Surrogate-model predictions

[ML-estimated r²SCAN+rVV10] LaInO₃(110) (Pnma)/MgNb₂O₆(100) (Pbcn): work of separation = 1.8 J/m²
[ML-estimated r²SCAN+rVV10] Pm-3n Mo3Ge(100) on Fm-3m LuN(100) (remark: this method failed a lab check: work of separation): work of separation = 2.5 J/m²
[ML-estimated r²SCAN+rVV10] Mo(110) on PdSi(011) (remark: this method has passed no lab check, and failed one on pairs that react): work of separation = 3.8 J/m²
[ML-estimated r²SCAN+rVV10] TiAl₃(001) (I4/mmm)/Mo₂N(001) (I4₁/amd): work of separation = 3.7 J/m²
[ML-estimated r²SCAN+rVV10] Fd-3m YRh2(111) on I4/mmm Gd2BiO2(001): work of separation = 2.8 J/m²
[ML-estimated r²SCAN+rVV10] Cmcm YGe(010) on P63/mmc SrAgP(0001) (remark: this method failed a lab check: work of separation): work of separation = 1.7 J/m²
[ML-estimated r²SCAN+rVV10] Ba(110) on TaB(101) (CrB structure) (remark: this method has passed no lab check, and failed one on pairs that react): work of separation = 1.8 J/m²
[ML-estimated r²SCAN+rVV10] TiN(001) on BaO-terminated BaSnO₃(001) (remark: this method failed a lab check: a work of adhesion's change between two substrates): work of separation = 0.9 J/m²
[ML-estimated r²SCAN+rVV10] I4/m Nb4N5(001) on Fm-3m TbTe(100): work of separation = 1.3 J/m²
[ML-estimated r²SCAN+rVV10] Ti₅Si₄(001) (P4₁2₁2)/HfIr₃(111) (Pm3̄m): work of separation = 4.5 J/m²
[ML-estimated r²SCAN+rVV10] RbTmO₂(0001) (R3̄m)/Pd₃P₂S₈(0001) (P3̄m1): work of separation = 0.5 J/m²
[ML-estimated r²SCAN+rVV10] LaRu₂(110) (Fd3̄m)/CaTiO₃(001) (Pnma) (remark: this method failed a lab check: work of separation): work of separation = 1.9 J/m²
[ML-estimated r²SCAN+rVV10] Fm-3m Al(110) on I4/mcm CuAl2(211): work of separation = 2 J/m²
[ML-estimated r²SCAN+rVV10] Mo₃Te₄(101̄1) (R3̄)/ZrN(100) (Fm3̄m): work of separation = 1.5 J/m²
[ML-estimated r²SCAN+rVV10] NdPt₂(111) (Fd3̄m)/Pd₂Si(0001) (P6̄2m): work of separation = 3.1 J/m²
[ML-estimated r²SCAN+rVV10] Li(100) (Im3̄m)/LaMg(100) (Pm3̄m): work of separation = 1.1 J/m²
[ML-estimated r²SCAN+rVV10] Pt₂B(101̄0) (P6₃/mmc)/MgMoN₂(101̄0) (P6₃/mmc) (remark: this method failed a lab check: work of separation): work of separation = 2.5 J/m²
[ML-estimated r²SCAN+rVV10] ThGe(100) (Fm3̄m)/BaS(100) (Fm3̄m) (remark: this method failed a lab check: work of separation): work of separation = 0.5 J/m²
[ML-estimated r²SCAN+rVV10] Mo₂GaC(0001) (P6₃/mmc)/TaSi₂(0001) (P6₄22): work of separation = 5.2 J/m²
[ML-estimated r²SCAN+rVV10] Tb(101̄0) (P6₃/mmc)/TiAl₃(112) (I4/mmm): work of separation = 2.5 J/m²
[ML-estimated r²SCAN+rVV10] Sr(001) on ZnWO₄(010) (remark: this method failed a lab check: a work of adhesion's change between two substrates): work of separation = 1.4 J/m²
[ML-estimated r²SCAN+rVV10] Hf₅Si₃(0001) (P6₃/mcm)/TiW(111) (Fd3̄m) [bcc (111)]: work of separation = 5.1 J/m²
[ML-estimated r²SCAN+rVV10] Ti₂GaC(0001) (P6₃/mmc)/Sr₂Nb₅O₉(001) (P4/mmm): work of separation = 2.5 J/m²
[ML-estimated r²SCAN+rVV10] MgGeN₂(010) (Pna2₁)/AgAuF₄(100) (I4/mcm): work of separation = 1.8 J/m²